Neural-network predictions for known or invented materials:

Within ML-r2SCAN, F2GeS2Zn in #47 is found to have a formation energy from the elements of -1.41 eV per atom.
In15KLi7O44Sb9 in #8 was studied in ML-r2SCAN, averaged at 300 K, over all directions, where its mean hole effective mass m_h* equals 5.9 m_e.
hexagonal Zr(10-10)/rock-salt LiI(100) was studied in ML-r2SCAN+rVV10 with HSE06 band edges (remark: this method failed a lab check), where its n-SBH equals 1.70 eV.
a crystalline W3Zn/a-ZrO2 gate stack, with 4.5 O/nm² at the interface was studied in ML-r2SCAN (remark: a learned potential made the glass), where its unrelaxed work of adhesion equals 3.30 J m-2.
Within ML-r2SCAN, GeO5Tm2 in #15 (remark: 4f levels left out) is found to have a predicted band gap of 4.64 eV.
CoSiO3 in Pbcn was studied in ML-SCAN, where its predicted band gap equals 1.39 eV.
Within ML-r2SCAN, a (102) slab of Co2O3Se2Sm2 in #139 (remark: 4f levels left out) is found to have an E_vac − E_VBM of 4.17 eV.
Within ML-r2SCAN+rVV10, amorphous SiZrBaOxNy (Si:Zr:Ba = 77:12:11, O:N = 68:32) (remark: a learned potential made the glass) is found to have a mass density (ρ) of 3.35 g/cm^3.
amorphous As39Y31Sr30 oxide was studied in ML-r2SCAN (remark: a learned potential made the glass), where its predicted E_g (with band tails) equals 3.75 eV.
Within ML-r2SCAN+rVV10, glassy Hf0.76Al0.24O1.438N0.295 (remark: a learned potential made the glass) is found to have a mass density (ρ) of 8.53 g/cm^3.
Within ML-r2SCAN+rVV10 with HSE06 band edges, Au_{Cd} in Cd4Se3Te in #215 (in the growth that favours it most) (remark: further charges may be stable) is found to have a defect formation energy E^f for a mid-gap Fermi level of 1.06 eV.
The (011) surface of Tl2HCl3 in P-1 was studied in ML-r2SCAN+rVV10, where its surface energy γ equals 0.20 J m-2.
A (001) slab of NiP2S6Zn in #38 was studied in ML-r2SCAN+rVV10, where its E_vac − E_VBM equals 6.07 eV.
Within ML-r2SCAN, Dy2Ga3In2O12Sc in #5 (remark: without LO-TO splitting) is found to have a top zone-centre optical mode of 707 1/cm.
BCoO6W in #2 was studied in ML-r2SCAN+U, where its bulk modulus B equals 141 GPa.
Within ML-r2SCAN+rVV10, a dilute Cu impurity in Ru in #166 is found to have an enthalpy of solution from the pure element of 0.84 eV.
Na3HTe in P63/mmc was studied in ML-r2SCAN, where its lattice contribution to the thermal conductivity at 300 K (directional average, single isotope per element, r2SCAN + BTE) equals 1.26 W/(m·K).
A (102) slab of AlBa2F10In in #19 (from the bulk band edges) was studied in ML-HSE06, where its E_vac − E_VBM equals 9.97 eV.
Within ML-r2SCAN, a-SiO2/a-HfO2 (oxide layer: 50% Rb + 50% Sr) (remark: a learned potential made the glass; this method failed a lab check; the HfO2 is largely crystalline) is found to have a shift in threshold voltage of -1.766 V.
glassy (In2O3)0.439(SnO2)0.302(WO3)0.259 was studied in ML-r2SCAN with HSE06's shift (remark: a learned potential made the glass; this method failed a lab check), where its predicted Tauc gap energy E_T equals 3.17 eV.
Within ML-HSE06 + spin-orbit coupling, the In0.1875Al0.3125Ga0.5As/SiGe (Ge content 6.25%) interface, pseudomorphic on InAs0.0625P0.9375(110) (remark: this method failed a lab check) is found to have a band offset CBM(Si0.9375Ge0.0625) − CBM(In0.1875Al0.3125Ga0.5As) of -0.35 eV.
Within ML-r2SCAN, AgAs2H5O6 in #9 is found to have a hole effective mass of 6.7 m_e.
A (11-20) slab of Cu2NbTe2 in #160 was studied in ML-r2SCAN+rVV10, where its work function equals 4.54 eV.
Within ML-r2SCAN+rVV10 with HSE06 band edges, hexagonal ZrB2(10-11)/hexagonal Li3As(0001) (remark: this method failed a lab check) is found to have an n-SBH of -0.06 eV.